Machine-learning estimates, not calculations

At the ML-r²SCAN+rVV10 level, the Sr(111)–Al-terminated LiAlO2(101) (γ-LiAlO2 structure) interface (remark: this method failed a lab check: a work of adhesion's change between two substrates) shows an interfacial work of separation of 1.65 J/m^2. At the ML-r²SCAN+rVV10 level, Fm-3m Al(111) on P2/c InNbO4(110) (remark: this method failed a lab check: work of separation) shows an interfacial work of separation of 1.53 J/m^2. According to ML-r²SCAN+rVV10, P4/mmm MnGa(001) on Im-3m Mo(111) has an interfacial work of separation of 4.37 J/m^2. At the ML-r²SCAN+rVV10 level, bct In(110) covered by hexagonal NbB2(11-20) shows an interfacial work of separation of 2.05 J/m^2. According to ML-r²SCAN+rVV10, tetragonal Cu2ZnSiTe4(001) covered by tetragonal Cu2CdSiTe4(001) has an interfacial work of separation of 0.63 J/m^2. According to ML-r²SCAN+rVV10, the Co(0001)–O-terminated PdCoO2(0001) (delafossite structure) interface (remark: this method has passed no lab check, and failed one on pairs that react) has an interfacial work of separation of 3.41 J/m^2. According to ML-r²SCAN+rVV10, P6/mmm ScB2(10-11) on Pnma PbCl2(001) (remark: this method failed a lab check: work of separation) has an interfacial work of separation of 1.14 J/m^2. At the ML-r²SCAN+rVV10 level, monoclinic MoO2(100) covered by orthorhombic Y3Ge4(001) shows an interfacial work of separation of 2 J/m^2. According to ML-r²SCAN+rVV10, tetragonal Sr2ZnN2(001) covered by cubic TiC(100) (remark: this method failed a lab check: work of separation) has an interfacial work of separation of 0.73 J/m^2. At the ML-r²SCAN+rVV10 level, CsCl-type VTc(110) covered by marcasite-type NiSb2(010) shows an interfacial work of separation of 2.43 J/m^2. At the ML-r²SCAN+rVV10 level, tetragonal SnO(001) covered by hexagonal Zr5Si3(10-10) (remark: this method failed a lab check: work of separation) shows an interfacial work of separation of 1.48 J/m^2. At the ML-r²SCAN+rVV10 level, tetragonal SrS2(112) covered by tetragonal GeO2(100) shows an interfacial work of separation of 0.82 J/m^2. At the ML-r²SCAN+rVV10 level, R-3m RbTbSe2(10-11) on F-43m ZnSe(110) shows an interfacial work of separation of 0.26 J/m^2. At the ML-r²SCAN+rVV10 level, half-Heusler HoNiSb(110) covered by hexagonal BeO(11-20) shows an interfacial work of separation of 0.74 J/m^2. According to ML-r²SCAN+rVV10, L12 PaIr3(100) covered by hexagonal VB2(10-11) has an interfacial work of separation of 4.28 J/m^2. At the ML-r²SCAN+rVV10 level, orthorhombic SnS(100) covered by hexagonal TiB2(10-12) (remark: this method failed a lab check: work of separation) shows an interfacial work of separation of 1.98 J/m^2. According to ML-r²SCAN+rVV10, L21 Co2MnGe(111) covered by 1T-PtTe2(0001) has an interfacial work of separation of 2.32 J/m^2. At the ML-r²SCAN+rVV10 level, TiO2(101) [I4_1/amd] covered by cubic SrHg(100) (remark: this method failed a lab check: work of separation) shows an interfacial work of separation of 1.94 J/m^2. At the ML-r²SCAN+rVV10 level, cubic AlP(110) covered by cubic Nb3Sn(100) (remark: this method failed a lab check: work of separation) shows an interfacial work of separation of 2.2 J/m^2. At the ML-r²SCAN+rVV10 level, cubic LaRh2(110) covered by cubic ScB12(110) shows an interfacial work of separation of 4.2 J/m^2. At the ML-r²SCAN+rVV10 level, tetragonal Tb2O2Te(103) covered by hexagonal Ti(0001) (remark: this method failed a lab check: work of separation) shows an interfacial work of separation of 2.25 J/m^2. According to ML-r²SCAN+rVV10, I4/mmm K2HgO2(110) on R3m InSe(0001) has an interfacial work of separation of 0.26 J/m^2. At the ML-r²SCAN+rVV10 level, Fm-3m Co(110) on P-31c Ti3O(0001) shows an interfacial work of separation of 5.56 J/m^2. At the ML-r²SCAN+rVV10 level, orthorhombic Sr2Ta2O7(010) covered by cubic BaMoO3(110) (remark: this method failed a lab check: work of separation) shows an interfacial work of separation of 1.1 J/m^2.